ML-r²SCAN predicts that Sn2NbZrSe2 (P4mm) has a resistivity–mean free path product along the worst axis of 123 ×10⁻¹⁶ Ω m².
ML-r²SCAN predicts that Au10Cr4Al13Hf2 (P6_3/mmc) has a resistivity–mean free path product along the worst axis of 64 ×10⁻¹⁶ Ω m².